formula, space group, theory, remark, predicted band gap [eV]
Ca2FePdH6, #164, ML-hybrid DFT (HSE06), -, 1.9
K3NaErBr10, P2/c, ML-hybrid DFT (HSE06), 4f levels left out, 0.6